Output of a DFT surrogate for materials that may not exist (not calculations).

Q: What does ML-r2SCAN+U and HSE06 give for LiCrHP₂O₇ (Immm, No. 71)?
A: The static dielectric constant is 6.37.

Q: What does ML-r2SCAN+U, with HSE06's ε∞ give for popovite (Cu₅O₂(AsO₄)₂)?
A: The static dielectric constant is 9.1.

Task: estimate the ML-r2SCAN and r2SCAN+rVV10 result for NaLiUS3 (P21/m).
Answer: static dielectric constant 12.9

Q: What does ML-r2SCAN and r2SCAN+rVV10 give for NpIn₂Cu₃S₃O₃ (P2₁, No. 4)?
A: The static dielectric constant is 20.7.

Task: estimate the ML-r2SCAN and r2SCAN+rVV10 result for CF (Fmm2).
Answer: static dielectric constant 3.62

Task: estimate the ML-r2SCAN meta-GGA result for Sr3In2O6 (I4/mmm).
Answer: static dielectric constant 24.4

Q: What does ML-HSEsol give for MgCdZn2O4 (I-42m)?
A: The static dielectric constant is 8.0.

Task: estimate the ML-r2SCAN meta-GGA result for RbHBrF₇ (P1̄, No. 2).
Answer: static dielectric constant 5.45

Q: What does ML-r2SCAN meta-GGA give for AgAlSi₃O₈ (P1̄, No. 2)?
A: The static dielectric constant is 5.89.

Q: What does ML-B3LYP give for TiPtO₄ (I4/m, No. 87)?
A: The static dielectric constant is 19.3.

Task: estimate the ML-r2SCAN+U and HSE06 result for Lu₆Ti₂V₄Ni₃O₂₀ (P1̄, No. 2).
Answer: static dielectric constant 18.2

Q: What does ML-r2SCAN+U and HSE06 give for Bi₂ZnPdO₆ (P2₁/c, No. 14)?
A: The static dielectric constant is 37.0.

Q: What does ML-r2SCAN meta-GGA give for Hg6Pb3W2O18 (C2/m)?
A: The static dielectric constant is 19.8.

Q: What does ML-r2SCAN meta-GGA give for AgBr (F-43m)?
A: The static dielectric constant is 6.14.

Task: estimate the ML-r2SCAN meta-GGA result for Cs₃In₂GaSb₁₂ (C2, No. 5).
Answer: static dielectric constant 13.9

Task: estimate the ML-PBEsol+U result for VPS3 (C2/m).
Answer: static dielectric constant 9.4

Q: What does ML-r2SCAN+rVV10 and HSE06 give for RbFeS2 (C2/c)?
A: The static dielectric constant is 7.5.

Q: What does ML-PBEsol+U give for NiSbO₄ (Imma, No. 74)?
A: The static dielectric constant is 12.7.

Q: What does ML-r2SCANh give for CsGaTe2 (P-4m2)?
A: The static dielectric constant is 9.6.

Task: estimate the ML-r2SCAN meta-GGA result for Tm3Zr2Sn5Pt2Au3 (F-43m).
Answer: static dielectric constant 22.3

Q: What does ML-r2SCAN and r2SCAN+rVV10 give for Rb2SnAs2 (Ibam)?
A: The static dielectric constant is 10.2.

Q: What does ML-r2SCAN meta-GGA give for Cs₂SeO₄ (Pnma, No. 62)?
A: The static dielectric constant is 7.0.

Q: What does ML-r2SCAN and HSE06 give for Cu₈Ga₇AlO₁₆ (C2/m, No. 12)?
A: The static dielectric constant is 9.3.

Task: estimate the ML-r2SCAN and r2SCAN+rVV10 result for Pb₂(ClF₂)(AsF₆)F₂ (P1̄, No. 2).
Answer: static dielectric constant 13.9

Q: What does ML-r2SCAN and r2SCAN+rVV10 give for TeO3 (C2/m)?
A: The static dielectric constant is 7.2.

Task: estimate the ML-r2SCAN meta-GGA result for CaLa₂O₄ (Pbcn, No. 60).
Answer: static dielectric constant 26.1

Task: estimate the ML-r2SCAN meta-GGA result for Ba₃Al₃TaSi₂O₁₄ (P321, No. 150).
Answer: static dielectric constant 10.4

Task: estimate the ML-r2SCAN meta-GGA result for Li₈N₂Se (I4₁md, No. 109).
Answer: static dielectric constant 15.8

Q: What does ML-PBE0 give for CaGeO₄ (C222₁, No. 20)?
A: The static dielectric constant is 9.2.

Task: estimate the ML-r2SCAN and r2SCAN+rVV10 result for BiAl3Te3 (Cmc21).
Answer: static dielectric constant 10.7

Q: What does ML-r2SCANh give for Ra2SnGeO6 (R-3m)?
A: The static dielectric constant is 17.6.

Task: estimate the ML-r2SCAN+rVV10 and HSE06 result for Mn(SInN)₂ (C2/m, No. 12).
Answer: static dielectric constant 21.0